Neural-network predictions for possibly hypothetical materials (not calculations)

1. SrSn2I6 in C2/m: ML-r2SCAN+rVV10 electron effective mass m* 0.48 mₑ
2. Ba3I4Cl2 in P-3m1: ML-r2SCAN+rVV10 electron effective mass m* 0.75 mₑ
3. KNa2SbF6 in R3: ML-r²SCAN electron effective mass m* 2.03 mₑ
4. Cs4Hf3In4Se20 in C2/c: ML-r2SCAN+rVV10 electron effective mass m* 1.17 mₑ